{"compound": "Cs2SnCl6", "space_group": "Fm-3m", "method": "ML-r2SCAN+rVV10", "frequency of the highest phonon mode [1/cm]": 318}
{"compound": "Rb2BiPuTe4", "space_group": "P2/m", "method": "ML-DD-r2SCANH with spin-orbit coupling", "energy by which the lowest direct gap exceeds the band gap with the DD-r2SCANH functional [eV]": 0.121}
{"compound": "KMgPO4", "space_group": "P21/c", "system": "at 300 K", "method": "ML-r2SCAN meta-GGA", "percentage of κ_lat carried by phonon coherences": 47.0}
{"compound": "Mn5SiO8", "space_group": "C2", "method": "ML-r2SCAN+U shifted to the HSE06 gap", "predicted absorption onset relative to the band gap [eV]": 0.096}
{"compound": "AgMgF3", "space_group": "Imma", "method": "ML-r2SCAN meta-GGA", "frequency of the highest longitudinal optical (LO) mode at the Γ point [1/cm]": 563}
{"compound": "BaLa2ZrO6", "space_group": "P21/c", "method": "ML-r2SCAN+SOC", "VB spin-splitting coefficient α [eV Å]": 0.0000}
{"compound": "V6C5(0001) on SrZn2As2(0001)", "method": "ML-r2SCAN+rVV10", "shortest nearest-neighbor distance across the interface [Å]": 2.11}
{"compound": "Ti4VBi2", "space_group": "C2/m", "method": "ML-r2SCAN meta-GGA", "elastic stiffness C44 [GPa]": 51.0}
{"compound": "Cs2BaNiPoPb2", "space_group": "Immm", "method": "ML-r2SCAN+rVV10", "mass-specific isochoric heat capacity at 298 K [kJ/(kg K)]": 0.160}
{"compound": "SmNbCu2Se2O2", "space_group": "Cmm2", "system": "copper-on-niobium antisite (Cu(Nb))", "method": "ML-r2SCAN with HSE06 band edges", "remark": "further charges may be stable; 4f levels left out", "trap depth Ec − Et (1+/0) [eV]": 1.57}
{"compound": "Ca3Co2Si4O14", "space_group": "C2/c", "method": "ML-r2SCAN+U", "predicted minimum direct energy gap [eV]": 1.73}
{"compound": "BiSiTe3(0001) surface", "space_group": "R-3", "method": "ML-r2SCAN+rVV10", "isotropic part of the surface stress tensor (positive for tension) [N/m]": 0.07}
{"compound": "V6Ru7", "space_group": "R-3m", "method": "ML-r2SCAN meta-GGA", "universal anisotropy": 0.176}
{"compound": "Mn5Co4Ge5Te4O2", "space_group": "Cmcm", "method": "ML-r2SCAN meta-GGA", "ρλ along the most favorable axis [×10⁻¹⁶ Ω m²]": 22.5}
{"compound": "LiVGeO5", "space_group": "C2/c", "method": "ML-r2SCAN meta-GGA", "energy separation ΔE to the next valence band [eV]": 0.127}
{"compound": "VCr2Co3(PO4)6", "space_group": "P1", "method": "ML-HSE06 hybrid DFT", "predicted minimum direct energy gap [eV]": 1.44}